Rough figures, taken from calculations and perturbed at random.

Turning to the rhombohedral BaSiF6(11-20)/monoclinic Y2GeO5(10-1) heterointerface, the approximate r2SCAN+rVV10 with HSE06 band edges barrier height for holes going from BaSiF6 to Y2GeO5 amounts to -3.37 eV.
Based on approximate r2SCAN+rVV10 with HSE06 band edges, the barrier height for holes going from La2Zr2O7 to Sb2S3 for Fd-3m La2Zr2O7(110) on Pnma Sb2S3(100) is estimated at about -2.09 eV.
For the tetragonal Bi2O2Se(101)/orthorhombic SnS(100) heterointerface, the barrier height for holes going from Bi2O2Se to SnS expected from approximate r2SCAN+rVV10 with HSE06 band edges is about -1.03 eV.
The approximate r2SCAN+rVV10 with HSE06 band edges number for the barrier height for holes going from BaO2 to ZrSe2 of I4/mmm BaO2(001) on P-3m1 ZrSe2(0001) is -0.5 eV.
For the orthorhombic Ag3PS4(010)/rhombohedral Bi2Te3(0001) heterointerface, the barrier height for holes going from Ag3PS4 to Bi2Te3 at the approximate r2SCAN+rVV10 with HSE06 band edges level of theory is about -0.3 eV.
